Wherever a method is named below, the value is a machine-learned estimate of what it would give, not a calculation or measurement. Some random noise has been added.

The value we adopt for the surrogate HSE06 defect-pair binding energy of a pair of adjacent defects in ZnSe comprising the Ti interstitial and an extra Mn atom between lattice sites (remark: all defects neutral) is 2.7 eV.
As for the B interstitial at the interface between Er5Si3 and SiGe(001) (remark: an idealized interface), the interfacial segregation energy (energy at the preferred interface site, taking the semiconductor interior as zero) with surrogate r2SCAN comes out at -3.5 eV.
Here the neutral binding energy (referenced to the two isolated neutral defects, positive if pairing is favoured) for an empty Sn lattice site as a nearest neighbour of the Ru_Sn substitutional defect in SnO2 (P42/mnm) is given by surrogate HSE06 as 2.69 eV.
For Au(001)/Hf-ended orthorhombic perovskite-type SrHfO3(101) with a sheet density of 7.5e14 H atoms per cm² between film and substrate (remark: not checked against measurements), surrogate r2SCAN gives the work of separation as 0.5 J/m².
Density functional theory with surrogate r2SCAN+rVV10 puts the relaxed separation work (lower of the values for leaving the impurity on the film or on the substrate) for Sb(0001) deposited over 2.2e14 atoms/cm² of Cr on matlockite-type LaOBr(001) (remark: this method failed a lab check: a work of adhesion's change between two substrates) at 0.3 J/m2.
When the Ga_Ge substitutional defect at the buried interface of In-covered Ge(111) (remark: an idealized interface) is treated with surrogate r2SCAN, the minimum segregation energy (interface minus semiconductor interior, at the most favourable site) is -0.2 eV.
With surrogate r2SCAN+rVV10, the work of adhesion (energy per area to part the interface into relaxed surfaces, leaving the impurity where the energy is lower) for the Pt(001)/LiCl(001) (rock salt structure) interface after the addition of 2.9 atoms of B per square nanometre (remark: this method failed a lab check: a work of adhesion's change between two substrates) is about 0.4 J/m2.
We consider H occupying one Ge site paired with Cu at a site normally held by Si at nearest-neighbour distance in SiGe, ordered as zinc blende (the real alloy is random), for which the surrogate HSE06 neutral-pair binding energy (positive when the pair is more stable than its separate neutral parts) is about 1.2 eV.
Within surrogate HSE06, the cluster binding energy (isolated neutral vacancy and dopants minus the neutral cluster) for a vacant site bordered by three S and one N in substitutional positions in Si (Fd-3m) comes to 10.93 eV.
Applied to an interstitial Ru atom at the interface between NiSi (MnP type) and Ge(001) (remark: an idealized interface), surrogate r2SCAN gives the minimum segregation energy (interface minus semiconductor interior, at the most favourable site) as -2.70 eV.
According to surrogate HSE06, the association energy (energy released on pairing, with all species neutral) for the defect formed when a vacant N site captures one vanadium atom in an interstitial position in bulk hexagonal BN equals 3.33 eV.
Within the surrogate r2SCAN approximation, the interfacial segregation energy (energy at the preferred interface site, taking the semiconductor interior as zero) for vanadium at an interstitial site at the junction of ScGe (CrB type) and SiGe(110) (remark: an idealized interface) takes the value -1.3 eV.
Density functional theory with surrogate HSE06 puts the total association energy (energy released when the vacancy and all dopants come together, all species neutral) for the vacancy-centred Be3GeV cluster in Si (Fd-3m) at 4.71 eV.
With exchange and correlation described by surrogate HSE06, the pair dissociation energy (energy needed to split the neutral pair into isolated neutral defects) for Bi at a site normally held by Ti with Nb at an interstitial site as its nearest neighbour in TiO2 (I41/amd) is 2.0 eV.
